| crystal | symmetry | case | functional | remark | result |
|---|---|---|---|---|---|
| AlSiLaON glass (19.6 at.% Al, 13.6 at.% Si, 6.8 at.% La, 46.2 at.% O and 13.8 at.% N) | - | - | ML-r2SCAN | a learned potential made the glass | static dielectric constant 11 |
| Mo2S3 deposited on 6H-SiC(000-1) | - | - | ML-r2SCAN with HSE06 band edges | this method failed a lab check | electron barrier 1.4 eV |
| Sr3As4(110) [Fdd2] on InN(11-20) [P63mc] | - | - | ML-r2SCAN+rVV10 with HSE06 band edges | - | valence offset (film less substrate) 1.0 eV |
| Ga3Ta7O19 | Pm, #6 | (010)-oriented surface | ML-r2SCAN | - | ionization potential 5.8 eV |
| BaRh2Zn3 | P6/mmm, #191 | - | ML-r2SCAN | - | predicted band gap 0.0 eV |
| monolayer InSe on 1T-TaSe2 | - | - | ML-r2SCAN+rVV10 with HSE06 band edges | this method failed a lab check | electron barrier 0.8 eV |
| Se-Zn-Te glass (24 at.% Zn and 9 at.% Te, balance Se) | - | - | ML-r2SCAN with HSE06's shift | a learned potential made the glass; this method failed a lab check | predicted Tauc gap 1.2 eV |
| NbTiSi | I4/mmm, #139 | (001)-oriented surface | ML-PBEsol | - | work function 3.5 eV |
| La12PdRu2Pt3 | Pm, #6 | (11-1)-oriented surface | ML-r2SCAN+rVV10 | - | work function 2.8 eV |
| Te-Ge glass (18 at.% Ge, balance Te) | - | - | ML-r2SCAN+D3 | a learned potential made the glass | formation energy 0.1 eV/atom |
| ZrZnGe2 | P4/mmm, #123 | - | ML-r2SCAN | - | energy of formation -0.3 eV per atom |
| Hf4Cu3Sn2Pd | I4/m, #87 | - | ML-r2SCAN | - | predicted band gap 0.0 eV |
| ZrOS | P213 | V on Zr's site | ML-HSE06 | further charges may be stable | transition level above valence band (+1/0) 0.6 eV |
| Fe5ZnAl2S2 | P4/mbm, #127 | - | ML-r2SCAN | - | plasma frequency 2.0 eV |
| amorphous Hf62Sr38 oxide | - | - | ML-r2SCAN | a learned potential made the glass | static dielectric constant 16 |
| BaMn2As2 | P3221, #154 | temperature: 300 | ML-r2SCAN | - | mean lattice thermal conductivity with one isotope of each element at 300 K by the Boltzmann equation in r2SCAN 3 W/(m K) |